Approximate values from a learned model for real and hypothetical materials.

Fe(110) bonded to LiF(001) (rock salt structure)
functional: ML-r²SCAN+rVV10 with HSE06 band edges
E_c − E_F at the interface: 5.7 eV

c-BN(001) contacted by Pd2As
functional: ML-r2SCAN
areal energy density of the interface: 4.8 J/m^2

monoclinic RbLa(NH2)4 (Pm)
functional: ML-r2SCAN
G: 8 GPa

Cr(110) bonded to MgF2(110) (rutile structure)
functional: ML-r²SCAN+rVV10 with HSE06 band edges
E_c − E_F at the interface: 2.8 eV

amorphous Zr-Cu-Hf (20 at.% Cu and 3 at.% Hf, balance Zr)
functional: ML-r2SCAN
remark: a learned potential made the glass
gravimetric density: 7.0 g cm⁻³

rhombohedral ZnMn(BO3)2 (R-3)
functional: ML-r²SCAN+rVV10
B_0: 186 GPa

cubic ordered Mg0.75Cd0.25S (P-43m), Mg–Cd antisite pair, charge: 0
functional: ML-r²SCAN+rVV10
E_f (close antisite pair): 0.0 eV

orthorhombic strontium manganese tin oxide SrMnSnO4 (Pnma)
functional: ML-r²SCAN+U
B_0: 109 GPa